According to ML-r²SCAN+rVV10, BaO(100)/BAsO4(100) (remark: this method failed a lab check) has a W_sep of 0.4 J m⁻².